## ErCu(TeO3)2Cl (P21/c)
ML-HSE06 results
remark: 4f levels left out
estimated band gap: 3.78 eV

## SrAu2O4 (#88)
ML-HSE06 results
electronic part of the relative permittivity (ε_el): 5.30

## SiGe(001) covered by PtGe2
ML-r2SCAN with HSE06 band edges results
remark: this method failed a lab check
electron barrier height: 0.87 eV

## Ba10Ag6Pd5Au4 (#123), neutral barium vacancy defect (Vac_Ba), Ba-rich growth conditions
ML-r2SCAN results
ΔE_f: 1.90 eV

## amorphous 57SrO–37SiO2–6TiO2 (mol%)
ML-r2SCAN results
remark: a learned potential made the glass
formation energy E_f: -3.21 eV per atom

## Er4ZrTe3 (Cmmm), (201) surface
ML-r2SCAN+rVV10 results
γ_surf: 0.84 J m⁻²

## amorphous Sb0.6Hf0.4O1.4N0.6 in contact with 4H-SiC
ML-r2SCAN with hybrid band edges results
remark: a learned potential made the glass; this method failed a lab check
conduction-band offset ΔE_c (Sb0.6Hf0.4O1.4N0.6 relative to 4H-SiC): -0.31 eV

## Mg2Ti2Zn3Ga5 (#164)
ML-OFR2 results
E_f: -0.25 eV per atom

## iodine in copper at 750 K
ML-r2SCAN results
Gibbs energy of GB segregation: -1.27 eV

## Si0.4375Ge0.5625/MgS0.875Se0.0625Te0.0625 on Si(001)
ML-HSE06 + SOC results
remark: this method failed a lab check
valence-band offset (Si0.4375Ge0.5625 minus MgS0.875Se0.0625Te0.0625): 1.91 eV

## Na2HgO2 (I4/mmm), interstitial H
ML-DD-RSH-CAM results
remark: further charges may be stable
(0/1-) defect level above the top of the valence band: 4.11 eV

## BaInF3 (#221)
ML-r2SCAN+rVV10 results
E_f: -3.10 eV per atom